A fitted model's guesses for known or invented materials (not simulated directly)

[ML-DFT-r2SCAN] FePd2Sb2 in P-6m2: interband ε2 (1.25 eV) = 33.3
[ML-DFT-r2SCAN] Ba2Pt5Si4 in Fmmm: interband ε2 (1.25 eV) = 18.3
[ML-DFT-r2SCAN] Nb₂V₃As in P6₃/mmc: interband ε2 (1.25 eV) = 42.5
[ML-DFT-r2SCAN] HfTaSbN in P-6m2: interband ε2 (1.25 eV) = 31.9
[ML-DFT-r2SCAN] Sr₂RhAl₃Sb₄ in P-4m2: interband ε2 (1.25 eV) = 13.3
[ML-DFT-r2SCAN] MgHfPdAu in F-43m: interband ε2 (1.25 eV) = 9.9
[ML-DFT-r2SCAN] ScAuIn₂ in Cmcm: interband ε2 (1.25 eV) = 34.1
[ML-DFT-r2SCAN] SrRh₃Ge₂ in P6/mmm: interband ε2 (1.25 eV) = 23.3
[ML-r²SCAN+rVV10] Y₆SbP₂Se₃ in P4mm: interband ε2 (1.25 eV) = 3.74
[ML-DFT-r2SCAN] LaCu₂Sn₃ in Cmcm: interband ε2 (1.25 eV) = 39.1
[ML-DFT-r2SCAN] Mg₆PtTi₂ in P-62m: interband ε2 (1.25 eV) = 40.8
[ML-DFT-r2SCAN] Sr₂Pd₃ZnAl₄ in P-4m2: interband ε2 (1.25 eV) = 24.9
[ML-DFT-r2SCAN] YMg₄Pt₂ in P4₂/mnm: interband ε2 (1.25 eV) = 28.1
[ML-DFT-r2SCAN] Sr₃Pt₃Cu in Cmcm: interband ε2 (1.25 eV) = 17.1
[ML-DFT-r2SCAN] Mg₃IrIn₂AlGe₂ in Amm2: interband ε2 (1.25 eV) = 19.0
[ML-DFT-r2SCAN] Zr₃TiCo₂C₄ in R3: interband ε2 (1.25 eV) = 25.4
[ML-DFT-r2SCAN] NiIn₆ in P4/mmm: interband ε2 (1.25 eV) = 43.3
[ML-DFT-r2SCAN] Ta₅C₂Ga in I4/mcm: interband ε2 (1.25 eV) = 33.1
[ML-DFT-r2SCAN] YNi8 in I4/mmm: interband ε2 (1.25 eV) = 36.0
[ML-DFT-r2SCAN] La₂IrPdAu in P4/nmm: interband ε2 (1.25 eV) = 22.0
[ML-r²SCAN+rVV10] Sc₂SnSe in R-3m: interband ε2 (1.25 eV) = 19.5
[ML-DFT-r2SCAN] V₃Ru₃Os₂CuGe in R3m: interband ε2 (1.25 eV) = 35.2
[ML-DFT-r2SCAN] SrAu4Zn2Al in R-3m: interband ε2 (1.25 eV) = 28.8
[ML-DFT-r2SCAN] La3Ni4Ga2 in P-31m: interband ε2 (1.25 eV) = 27.0